formula	space group	functional	interband ε2 at 0.5 eV
cubic ZrNiIrIn	F-43m, No. 216	ML-DFT (r2SCAN)	77
tetragonal Cr₅SiSe₄	I4/m, No. 87	ML-r²SCAN+rVV10	23.1
Sr2MoInC	Imm2	ML-DFT (r2SCAN)	26.1
cubic Sm₉Sc₃Sb₄O₄	Pm-3m, No. 221	ML-DFT (r2SCAN)	56